ML-G0W0 with spin-orbit coupling predicts that Sr7Mg5Ba12As16 (space group P-3m1) has a predicted electronic band gap of 1.43 eV. ML-HSE06 hybrid DFT gives AsBaS3 (space group P1, No. 1) a predicted electronic band gap of 2.58 eV. ML-HSE06 hybrid DFT gives GaNTiZr (space group P63mc, No. 186) a predicted electronic band gap of 0.00 eV. ML-HSE06+D3 predicts that Ce2S2Te (space group P-3m1, No. 164) has a predicted electronic band gap of 2.40 eV. ML-HSE06 hybrid DFT predicts that Cu2Mg2Th (space group Pmma, No. 51) has a predicted electronic band gap of 0.00 eV. ML-HSE06 hybrid DFT predicts that Ag2AlGaO4 (space group Pbcn, No. 60) has a predicted electronic band gap of 2.42 eV. ML-HSE06 hybrid DFT predicts that C3F4KN9O3 (space group P-1, No. 2) has a predicted electronic band gap of 4.23 eV. ML-HSE06 hybrid DFT predicts that AgKSe2Zn (space group Pnma, No. 62) has a predicted electronic band gap of 1.68 eV.